Machine-learning estimates, not calculations

With ML-estimated HSE06, we obtain for a complex of substitutional W on the Hf site and Be at an interstitial site (W_Hf–Be_i) in monoclinic HfO2 a binding energy (positive if they attract) (between neutral defects) of 0.47 eV.
Calculations on a complex of substitutional Nb on the Al site and substitutional Se on the O site (Nb_Al–Se_O) in θ-Al2O3 (C2/m) with surrogate HSE06 (remark: shallow levels aren't counted) yield a transition level above valence band (+4/+2) of 0.36 eV.